Estimates for ideal, clean interfaces

Im-3m Mo(110) on P6/mmm HfB2(10-11)
functional: surrogate r²SCAN+rVV10
work of separation: 4.9 J/m^2

I4/mmm NbGa3(112) on Pna21 CdP2(100)
functional: surrogate r²SCAN+rVV10
remark: this method failed a lab check: work of separation
work of separation: 1.5 J/m^2

Ta(110) [Im-3m]/BaAg5(11-21) [P6/mmm] stack
functional: surrogate r²SCAN+rVV10
work of separation: 2.6 J/m^2

BaPd(111) [Cmcm]/HfB2(11-20) [P6/mmm] stack
functional: surrogate r²SCAN+rVV10
work of separation: 2.4 J/m^2

CaMg2Sb2(0001) [P-3m1]/Ge(110) [Fd-3m] stack
functional: surrogate r²SCAN+rVV10
work of separation: 0.9 J/m^2

ZrGeO4(001) [I4_1/a]/CuCrO2(11-20) [R-3m] stack
functional: surrogate r²SCAN+rVV10
work of separation: 1.1 J/m^2

Ni(100) [Fm-3m]/PbS(100) [Fm-3m] stack
functional: surrogate r²SCAN+rVV10
remark: this method failed a lab check: work of separation
work of separation: 2 J/m^2

Fm-3m InTe(100) on P42/mnm CoGa3(001)
functional: surrogate r²SCAN+rVV10
work of separation: 1.4 J/m^2

Cu3Sn(001) [Pmmn]/MgAl2Se4(0001) [R-3m] stack
functional: surrogate r²SCAN+rVV10
remark: this method failed a lab check: work of separation
work of separation: 0.3 J/m^2

ZrSi2(010) [Cmcm]/NdSe2(100) [P2_1/c] stack
functional: surrogate r²SCAN+rVV10
remark: this method failed a lab check: work of separation
work of separation: 1.7 J/m^2

Pd(001) bonded to Si-ended Ti3SiC2(0001) (312 MAX type)
functional: surrogate r²SCAN+rVV10
remark: this method has passed no lab check, and failed one on pairs that react
work of separation: 5.1 J/m^2

Au(110) [Fm-3m]/ZrIr3(100) [Pm-3m] stack
functional: surrogate r²SCAN+rVV10
work of separation: 3.8 J/m^2